* Cs2K6As2Se (space group Immm): ML-r2SCAN+rVV10 conduction-band effective mass 0.237 m_e
* Ge₅H₄N₂O₅Pb (space group P2₁/c): ML-DFT-HSE06 estimated bandgap 3.77 eV
* SiO₂(011̄1) [P3₂21]/SrSiO₃(100) [C2/c], coincidence cell 2: ML-r2SCAN+rVV10 (remark: this method failed a lab check) interfacial work of separation 1.56 J/m^2
* CsTaAsPCl8 (space group R3m): ML-r2SCAN+rVV10 hole effective mass mp* 4.2 m_e
* (0001)-oriented Ga₄SbN₃ surface (space group P6₃/mmc): an ML model of the study of adsorption in HSE06+D4 (starting from r2SCAN+rVV10's structures) CO adsorption energy (HSE06+D4) -0.74 eV
* Rb9Ac6Y3B12S20 (space group P-1): ML-DFT-HSE06 εs 10.0
* Tl₈PbHfTe₆ (space group I4/m): ML-r2SCAN+rVV10 modulus of rigidity (G) 15.9 GPa
* Cs₆HPtBr₃Cl₆ (space group P1): ML-r2SCAN+rVV10 formation energy -1.76 eV/atom
* ZnPdF₆(011̄2) [R3̄]/Sr₂TiO₄(001) [I4/mmm] junction: ML-r2SCAN+rVV10 with HSE06 band edges valence band offset ΔEv (positive if lower in the substrate) -2.76 eV
* film of Si₀.₉Hf₀.₁O₁.₂₂N₀.₅₂ on Si: ML-r2SCAN with hybrid band edges (remark: a learned potential made the glass; this method failed a lab check) conduction band offset ΔEc (positive if lower in the semiconductor) 2.30 eV
* (110)-oriented SrSn₃V₄ surface (space group Pm3̄m): an ML model of the study of adsorption in HSE06 (starting from r2SCAN+rVV10's structures) E_ads(S) from HSE06 -2.66 eV
* YTaNbSn2Pt (space group P4/nmm): ML-DFT-r2SCAN bulk elastic modulus 129 GPa
* Sr₂La₅Th₅O₁₈I₃ (space group Cmcm): ML-DFT-r2SCAN bulk elastic modulus 59 GPa
* YCu₅(0001) [P6/mmm]/AlInN₂(100) [Pmc2₁] [wurtzite (11-20)]: ML-r2SCAN+rVV10 (remark: this method failed a lab check) interfacial work of separation 2.59 J/m^2
* non-crystalline Y₀.₅₇Al₀.₃₆Zr₀.₀₇O₁.₅₃₅: ML-DFT-r2SCAN (remark: a learned potential made the glass) static dielectric constant ε0 15.5
* non-crystalline Zr₀.₃₈Al₀.₃₄Hf₀.₂₈O₁.₈₃: ML-r2SCAN+rVV10 (remark: a learned potential made the glass) Young's modulus 147 GPa
* La3Sc2Mn2Ga3Rh5 (space group C2/m): ML-DFT-r2SCAN bulk resistivity at room temperature 132 uOhm cm
* ZnCdSe (Zn content 18.75%)/AlAsSb (Sb content 12.5%) interface on InP(001): ML-HSE06 + SOC (remark: this method failed a lab check) conduction band offset ΔEc (positive if lower in the first layer) 0.76 eV
* YMoN₂ (space group Pnma): ML-r2SCAN, quasi-harmonic to first order average linear CTE at 300 K (r2SCAN) 6.1 ppm/°C
* non-crystalline Hf₀.₄₅W₀.₄₄Si₀.₁₁OxNy (N/(N+O) = 0.29): ML-r2SCAN+rVV10 (remark: a learned potential made the glass) Young's modulus 107 GPa
* amorphous Si0.6Ti0.4O2 on 4H-SiC: ML-r2SCAN with hybrid band edges (remark: a learned potential made the glass; this method failed a lab check) conduction band offset ΔEc (positive if lower in the semiconductor) 0.88 eV
* In₂Cd(PO₄)(OH)₃·2H₂O (space group P2₁/c): ML-r2SCAN+U formation energy -1.55 eV/atom
* Rb₂Zn₃PdSe₇ (space group R3̄): ML-r2SCAN+rVV10 conduction-band effective mass 1.13 m_e
* monolayer ZrS₃ contacted by Au(100): ML-r2SCAN+rVV10 work per unit area to rigidly separate the interface 0.63 J/m^2
* non-crystalline Sb₃₂Se₅₅Sn₁₃: ML-DFT-r2SCAN (remark: a learned potential made the glass) static dielectric constant ε0 33.6
* InP(110)/Nb₃In interface: ML-DFT-r2SCAN interface energy 0.12 J/m^2
* Sc3Fe2Co8Cu4N (space group P3m1): ML-DFT-r2SCAN estimated bandgap 0.00 eV
* (21̄0)-oriented ordered AuCuAl₂Te₃.₇₅Se₀.₂₅ surface (space group P1): ML-DFT-r2SCAN E_surf 0.32 J/m^2
* non-crystalline As₂₂Ge₂₃Te₅₅: ML-r2SCAN+D3 (remark: a learned potential made the glass) estimated gap without tail states 1.00 eV
* non-crystalline Ge₃₄S₁₂Sb₁₇Se₃₇: an ML model of a learned potential density 4.64 g/cm3
* Cu₂ZnHfTe₄ (space group P4̄2m): ML-DFT-HSE06 estimated bandgap 1.89 eV
* Be₄In₂O₇ (space group P1): ML-DFT-r2SCAN estimated bandgap 3.27 eV